Crystal	Symmetry	Functional	Remark	Estimated band gap [eV]
K₂YSn₂Te₄	P3̄m1	ML-optB86b-vdW	-	0.00
Zn2Ga15N13	P-3	ML-r²SCAN	-	0.00
Na₂Cd₄₂In₃Ga	R3m	ML-r²SCAN	-	0.00
RbHoGeO₄	Pnma	ML-r²SCAN	4f levels left out	4.41